Estimates, from a fitted model

Each compound, then its ML-estimated linear expansion coefficient [ppm/K]
CoBS: 9.1
Cu12Bi4Se13: 15.8
YbGe0.1Si0.9As (P63/mmc): 12.2
Sc2MnP2O10: 6.0
Ce0.3Dy0.7: 9.0
La3Hf2: 8.7
Cu0.57Zn0.43Fe2O4: 8.7
ErFe3Cu4O10: 8.8
CdSnN2: 4.6
Cu1.7Ni0.3O: 2.5
MnTi6C4Ru (P63/mmc): 9.3
Na2CuMn(PO4)2: 13.7
EuSc2S4: 11.3
Ti0.4Mg1.6O3: 10.0
RbCoO2: 17.3
Co2PHO5: 9.1
SrGa2Sb2H14: 24.5
YbCdGe: 17.2
Mg0.32Ni0.68: 13.8
LaNdCr2O6: 9.3
Cs0.1K0.9Cl: 39.1
Rb3InP2: 26.2
Sm0.9Tb0.1 (R-3m): 12.4
CsRhI4Cl2: 35.8
TeH: 26.4
YFe2IS4: 13.5
NdFeAl4: 12.7
BaDyS2F: 13.2
LiAgH4N2: 24.9
Hf3Si2B6: 7.2
Cu3Si: 17.2
ErBe13: 8.7